Machine-learning estimates, not calculations

[ML-estimated HSE06] 4H-SiC, vacancy left by a missing Si atom immediately neighbouring substitutional Sn on the C site: fixed-charge binding energy (q = -2) = 4.16 eV
[surrogate HSE06] hexagonal GaN, one P atom in place of a host Ga atom and F on the N sublattice side by side: binding energy (positive if they attract) (between neutral defects) = 1.6 eV
[ML-predicted HSE06] LiTaO3, interstitial Pd with charge +2, rhombohedral: migration barrier = 1.87 eV
[surrogate r2SCAN] orthorhombic Si2N2O, I on the N site paired with a N vacancy carrying total charge +1: energy barrier for diffusion (excluding formation) = 4.52 eV
[surrogate HSE06] bulk 2H-MoS2, Ti on Mo's site next to interstitial Li: association energy for Ti_Mo(-1) + Li_i(+1) → Ti_Mo–Li_i(0) = 0.48 eV
[estimated HSE06] beta-Ga2O3 in C2/m, W_Ga substitution beside nitrogen substituting for oxygen: binding energy (positive if they attract) (N_O(+1) + W_Ga(+3) → N_O–W_Ga(+4)) = -0.8 eV
[ML-estimated HSE06] diamond-cubic Ge, one Cu atom in an interstitial position next to the P_Ge substitutional defect: binding energy for all-neutral constituents = 0.12 eV
[estimated HSE06] bulk hexagonal BN, Li atom occupying a B site next to O substituting for N (remark: shallow levels aren't counted): transition level above valence band (0/-1) = 1.53 eV
[estimated HSE06] zinc-blende InP, substitutional Be on the In sublattice next to interstitial Cl: binding energy of the complex formed via Be_In(-1) + Cl_i(0) → Be_In–Cl_i(-1) = 0.57 eV
[ML-predicted HSE06] hexagonal La2O3, nearest-neighbour configuration of Y occupying one La site and C occupying one O site: binding energy (positive if they attract) (between neutral defects) = 0.38 eV
[ML-predicted HSE06] rock-salt MgO, I at an O site paired with a Mg vacancy: binding energy (positive if they attract) (I_O(+1) + v_Mg(0) → I_O–v_Mg(+1)) = 4.48 eV
[ML-estimated HSE06] polar orthorhombic HfO2, Ca on the Hf site paired with Li replacing a Hf atom: fixed-charge binding energy for Ca_Hf(-2) + Li_Hf(-1) → Ca_Hf–Li_Hf(-3) = 0.47 eV
[surrogate HSE06] Hf0.5Zr0.5O2 in hafnia's polar orthorhombic form, with Hf and Zr in alternate (001) planes, P interstitial, q = +1: activation energy for migration = 1.41 eV
[ML-predicted HSE06] rutile SnO2, C_O-Fe_i complex: binding energy in the neutral charge state = 2.29 eV
[estimated HSE06] α-Al2O3, single Be atom replacing Al and one N atom in an interstitial position on neighbouring sites (remark: shallow levels aren't counted): transition level above valence band (+1/0) = 2.26 eV
[surrogate HSE06] bixbyite In2O3, vacancy on the O sublattice as a nearest neighbour of the Cl interstitial (remark: shallow levels aren't counted): thermodynamic +2/+1 level above the valence band = 2.09 eV
[surrogate HSE06] rutile TiO2 in P42/mnm, Cl_O substitution paired with interstitial Cr (remark: shallow levels aren't counted): position of the +6/+4 level above the VBM = 0.33 eV
[surrogate HSE06] bixbyite Sc2O3, Mg_Sc-F_i complex: fixed-charge binding energy for Mg_Sc(0) + F_i(0) → Mg_Sc–F_i(0) = 1.2 eV
[ML-estimated HSE06] InGaZnO4 in P2/m, nearest-neighbor pair of Zn in place of one Ga atom and a P_Ga substitution, an ordered alloy: binding energy when E_F lies at mid-gap = 0.92 eV
[estimated HSE06] wurtzite AlN in P63mc, complex of a Sc_Al substitution and Se in place of one N atom: complex binding energy with E_F at the conduction band's bottom = 0.47 eV
[estimated HSE06] alpha-quartz SiO2, Lu at a Si site next to a H interstitial: complex binding energy with E_F at mid-gap = 2.16 eV
[estimated r2SCAN] YOF in R-3m, W migration by the interstitial mechanism, rhombohedral, charge +1: diffusion barrier = 1.73 eV
[ML-HSE06] wurtzite ZnO, Y-on-Zn substitution paired with a single Cl atom replacing O at nearest-neighbour distance: defect-pair binding energy for Cl_O(+1) + Y_Zn(+1) → Cl_O–Y_Zn(+2) = -0.66 eV
[ML-predicted r2SCAN] ZnS, F(i) with charge +1, zinc-blende: migration barrier = 1.26 eV
[ML-predicted HSE06] zinc-blende GaAs, B on Ga's site next to Na on Ga's site (remark: shallow levels aren't counted): charge transition level (0/-1) below the conduction band minimum = 1.22 eV
[surrogate HSE06] silicon, single Pd atom replacing Si with the Se-on-Si substitution as its nearest neighbour: fixed-charge binding energy for Pd_Si(-1) + Se_Si(+1) → Pd_Si–Se_Si(0) = 1.48 eV
[ML-r2SCAN] orthorhombic YF3, interstitial B atom with charge -1: migration barrier = 1.05 eV
[ML-estimated HSE06] α-quartz GeO2 in P3121, P substituting for Ge paired with Zn in place of one Ge atom: binding energy of the pair in charge state -1 = 1.82 eV
[ML-HSE06] hexagonal beryllium oxide in P6_3mc, #186, vanadium diffusing interstitially, wurtzite, singly positive: migration barrier = 1.73 eV
[surrogate HSE06] ZrSiO4 in I41/amd, S migration by the interstitial mechanism, zircon-type, charge 0: long-range migration barrier = 0.52 eV
[ML-estimated HSE06] β-Si3N4 in P63/m, Ti on Si's site next to Zr on Si's site (remark: shallow levels aren't counted): ε(0/-1) referenced to the valence band edge = 3.48 eV
[surrogate HSE06] bixbyite Y2O3, complex of the La-on-Y substitution and O at an interstitial site at nearest-neighbour separation: binding energy (positive if they attract) (La_Y(0) + O_i(+1) → La_Y–O_i(+1)) = 0.14 eV